Estimates, from a fitted model

# ML-estimated enthalpy of formation [eV/atom]; ML-estimated melting point T_m [kelvins]
Fe2(SO3)3: -1.49 850
BaAs3: -0.71 1200
AgAu2: -0.02 1300
Ba3P: -0.69 990
Sn3C2I6Cl8: -0.45 360
Li3FeF6: -2.95 950
FeRu2Ga: -0.21 1700
Tc2Ni3Cl14: -0.96 670